{"compound": "NdVO3", "space_group": "Pnma", "method": "ML-r²SCAN+U, with HSE06's ε∞", "static dielectric constant": 19}
{"compound": "As2Te2O9", "space_group": "Fdd2", "method": "ML-DFT-HSE06", "static dielectric constant": 14}
{"compound": "triclinic CuAsO2", "space_group": "P-1, triclinic", "method": "ML-DFT-r2SCAN", "static dielectric constant": 9}
{"compound": "triclinic ZrGe2O6", "space_group": "P1, triclinic", "method": "ML-DFT-r2SCAN", "static dielectric constant": 9}
{"compound": "rhombohedral BaTa2O11As2", "space_group": "R-3c, rhombohedral", "method": "ML-DFT-r2SCAN", "static dielectric constant": 23}
{"compound": "NaLi7I4Cl4", "space_group": "Fm-3m", "method": "ML-DFT-r2SCAN", "static dielectric constant": 13}
{"compound": "monoclinic HfSi2O6", "space_group": "C2, monoclinic", "method": "ML-r²SCAN and r²SCAN+rVV10", "static dielectric constant": 5.0}
{"compound": "cubic Tc2La2O7", "space_group": "Fd-3m, cubic", "method": "ML-r²SCAN and HSE06", "static dielectric constant": 21}
{"compound": "cubic MnS", "space_group": "F-43m, cubic", "method": "ML-r²SCAN+rVV10 and PBEsol+U", "static dielectric constant": 8}
{"compound": "monoclinic Bi2FeO7S", "space_group": "Cm, monoclinic", "method": "ML-r²SCAN+U and HSE06", "static dielectric constant": 23}
{"compound": "triclinic La3Sr3N5", "space_group": "P-1, triclinic", "method": "ML-DFT-r2SCAN", "static dielectric constant": 39}
{"compound": "triclinic CrInGeMo3O11", "space_group": "P-1, triclinic", "method": "ML-r²SCAN+U, with HSE06's ε∞", "static dielectric constant": 17}
{"compound": "rhombohedral Ni3P2O8", "space_group": "R-3m, rhombohedral", "method": "ML-r²SCAN+U and HSE06", "static dielectric constant": 8}
{"compound": "Sr5Au2O8", "space_group": "I4/mmm", "method": "ML-DFT-r2SCAN", "static dielectric constant": 13}
{"compound": "monoclinic Ca3Si8P14", "space_group": "P21/c, monoclinic", "method": "ML-DFT-r2SCAN", "static dielectric constant": 14}
{"compound": "MgTeO3", "space_group": "P21", "method": "ML-r²SCAN+U and PBEsol+U", "static dielectric constant": 8}
{"compound": "orthorhombic Na3POSe3", "space_group": "Cmc21, orthorhombic", "method": "ML-DFT-r2SCAN", "static dielectric constant": 8}
{"compound": "orthorhombic ReLi3O5", "space_group": "Cmcm, orthorhombic", "method": "ML-DFT-r2SCAN", "static dielectric constant": 15}
{"compound": "BaCaZr8(PO4)12", "space_group": "P-1", "method": "ML-r²SCANh", "static dielectric constant": 10}
{"compound": "BaAlO2(O2)", "space_group": "P-1", "method": "ML-r²SCAN and HSE06", "static dielectric constant": 9}
{"compound": "K2SiP2", "space_group": "Ibam", "method": "ML-r²SCAN and r²SCAN+rVV10", "static dielectric constant": 9}
{"compound": "Rb3SrNi2F9", "space_group": "P-3m1", "method": "ML-r²SCAN+U and HSE06", "static dielectric constant": 7}
{"compound": "orthorhombic Er2W3O12", "space_group": "Pbcn, orthorhombic", "method": "ML-DFT-HSE06", "static dielectric constant": 5.8}
{"compound": "trigonal ZnI2", "space_group": "P3m1, trigonal", "method": "ML-r²SCAN and r²SCAN+rVV10", "static dielectric constant": 8}
{"compound": "triclinic Au2HgF8", "space_group": "P1, triclinic", "method": "ML-DFT-r2SCAN", "static dielectric constant": 5.8}
{"compound": "Zn2Al3BiTe8", "space_group": "C2/m", "method": "ML-r²SCAN+U and HSE06", "static dielectric constant": 13}
{"compound": "rhombohedral AgCa3SbO6", "space_group": "R-3c, rhombohedral", "method": "ML-DFT-r2SCAN", "static dielectric constant": 15}
{"compound": "monoclinic Hf2SiSb2S6O3", "space_group": "P21/c, monoclinic", "method": "ML-r²SCAN and r²SCAN+rVV10", "static dielectric constant": 15}
{"compound": "CoAs2Te2O10", "space_group": "P-1", "method": "ML-r²SCAN+U, with HSE06's ε∞", "static dielectric constant": 16}
{"compound": "tetragonal Sr4Sb2O", "space_group": "I4/mmm, tetragonal", "method": "ML-r²SCAN and r²SCAN+rVV10", "static dielectric constant": 22}
{"compound": "tetragonal AcOCl", "space_group": "P4/nmm, tetragonal", "method": "ML-DFT-r2SCAN", "static dielectric constant": 14}
{"compound": "monoclinic Cr2FeBaO8", "space_group": "C2/m, monoclinic", "method": "ML-r²SCAN+U and HSE06", "static dielectric constant": 11}